Estimated by a model fitted to DFT

[surrogate r²SCAN+rVV10] trigonal HfTe2 (0001) covered by cubic LuRh2 (100): work of separation = 1.39 J/m²
[surrogate r²SCAN+rVV10] Fm-3m NiSi2(110) on Fm-3m InTe(111): work of separation = 1.19 J/m²
[surrogate r²SCAN+rVV10] hexagonal Ti2GaC (10-10) covered by cubic Nb3Sn (110): work of separation = 3.51 J/m²
[surrogate r²SCAN+rVV10] trigonal ZrSe2 (0001) covered by hexagonal ZnS (0001)B: work of separation = 0.23 J/m²
[surrogate r²SCAN+rVV10] hexagonal Zr (0001) covered by P-Ti3AlC (111): work of separation = 4.6 J/m²
[surrogate r²SCAN+rVV10] C2/m Al2O3(100) on Cmc21 SrBi2Ta2O9(100): work of separation = 0.84 J/m²
[surrogate r²SCAN+rVV10] hexagonal Pt2B (0001) covered by trigonal TiTe2 (0001): work of separation = 1.45 J/m²
[surrogate r²SCAN+rVV10] hexagonal TaB2 (10-11) covered by C11b TaNi2 (110): work of separation = 4.24 J/m²
[surrogate r²SCAN+rVV10] pyrochlore Bi2Ru2O7 (100) covered by MgCu2-type YNi2 (100): work of separation = 5 J/m²
[surrogate r²SCAN+rVV10] Pm-3m LaAlO3(110) on Pnma GaO2H(100): work of separation = 1.31 J/m²
[surrogate r²SCAN+rVV10] cubic Si (111) covered by scheelite-type CaWO4 (112): work of separation = 1.19 J/m²
[surrogate r²SCAN+rVV10] Ca (111)/MoB (110) (α-MoB structure) (remark: this method has passed no lab check, and failed one on pairs that react): work of separation = 2.46 J/m²
[surrogate r²SCAN+rVV10] cubic YNiBi (110) covered by hexagonal Hf5Ge3 (10-10) (remark: this method failed a lab check: work of separation): work of separation = 2.73 J/m²
[surrogate r²SCAN+rVV10] cubic Pd3Sn (100) covered by orthorhombic CuTe (001): work of separation = 1.71 J/m²
[surrogate r²SCAN+rVV10] orthorhombic CoGe2 (111) covered by cubic Yb (111): work of separation = 2.33 J/m²
[surrogate r²SCAN+rVV10] cubic Xe (100) covered by monoclinic HgCdO2 (010): work of separation = 0.2 J/m²